Approximate values from a learned model for real and hypothetical materials (not first-principles results):

Calculations on amorphous SiBaON (30.7 at.% Si, 10.2 at.% Ba, 33.6 at.% O and 25.4 at.% N) with ML-r2SCAN with HSE06's shift (remark: a learned potential made the glass; this method failed a lab check) yield an estimated Tauc gap of 4.77 eV.
Calculations on the (011) surface of CuPtAu2 (Pmmn) with ML-DFT (r2SCAN) yield a work function of 5.14 eV.
Calculations on beryllium on the boron site in alpha-lanthanum metaborate (growth conditions most conducive to defect formation) with ML-r2SCAN with HSE06 band edges (remark: further charges may be stable) yield a formation energy with Fermi level in mid gap of -0.83 eV.
With ML-DFT (r2SCAN), we obtain for IrPd18Ru3Pt6Au4 (P-1) a formation energy of 0.02 eV/atom.
With ML-DFT (r2SCAN), we obtain for rhombohedral BaMgSF2 (R32, No. 155) a mean electron effective mass of 0.57 m_e.
With ML-DFT (r2SCAN), we obtain for tetragonal Al16Ir3Pd9Pt4 (P4/mmm, No. 123) a bulk modulus of 188 GPa.
With ML-hybrid DFT (HSE06), we obtain for the (110) facet of changchengite (BiIrS) (from the bulk band edges) an ionization energy of 5.12 eV.
With ML-DFT (r2SCAN), we obtain for amorphous TeAlON (33.9 at.% Te, 3.8 at.% Al, 39.9 at.% O and 22.4 at.% N) (remark: a learned potential made the glass) an estimated gap with tail states of 1.79 eV.
With ML-hybrid DFT (HSE06), we obtain for monoclinic BaSrSeS (C2/m, No. 12) an estimated band gap of 3.02 eV.
With ML-HSE06 with spin–orbit coupling, we obtain for In0.4375Al0.5625As0.9375P0.0625/Al0.875Ga0.125As on GaAs(001) (remark: this method failed a lab check) an electron barrier from the first layer into the second of -0.02 eV.
Calculations on cubic SrTiO3(100) covered by tetragonal Mo2B(001) with ML-r2SCAN+rVV10 with HSE06 band edges (remark: this method failed a lab check) yield an electron barrier of 0.34 eV.
Calculations on monoclinic LiBiBr4(30-2) surface (C2/m, No. 12) with ML-DFT (r2SCAN) yield an ionization energy of 7.05 eV.
Calculations on amorphous SiHfON (31.5 at.% Si, 7.4 at.% Hf, 28.1 at.% O and 33 at.% N) with ML-DFT (r2SCAN) (remark: a learned potential made the glass) yield a static dielectric constant of 8.8.
With ML-r2SCAN+rVV10 with HSE06 band edges, we obtain for rhombohedral KPrS2(10-14) with a cubic pyrochlore Ca2Nb2O7(110) overlayer (remark: 4f levels left out) a valence offset (film less substrate) of -0.86 eV.
With ML-r2SCANh, we obtain for monoclinic Ca4Ti3GeO12 (Cm, No. 8) (remark: without LO-TO splitting) a highest zone-center phonon frequency of 847 cm-1.
Calculations on the Cu host with Sn solute at T = 700 K with ML-DFT (r2SCAN) yield a free energy of segregation to grain boundaries of -0.61 eV.